Approximate values from a learned model for possibly hypothetical materials (not first-principles results)

Q: What does ML-DFT (r2SCAN) give for amorphous Al62Ta25Y13 oxide (remark: a learned potential made the glass)?
A: The static relative permittivity εr is 12.5.

Task: estimate the ML-DFT (r2SCAN) result for amorphous (La2O3)0.526(Ta2O5)0.172(SiO2)0.276(Nb2O5)0.026 (remark: a learned potential made the glass).
Answer: static relative permittivity εr 20.3

Q: What does ML-DFT (r2SCAN) give for amorphous Mg64B36 oxide (remark: a learned potential made the glass)?
A: The static relative permittivity εr is 7.9.

Task: estimate the ML-DFT (r2SCAN) result for amorphous Mg48Se29Ga14Zn9 oxide (remark: a learned potential made the glass).
Answer: static relative permittivity εr 10.0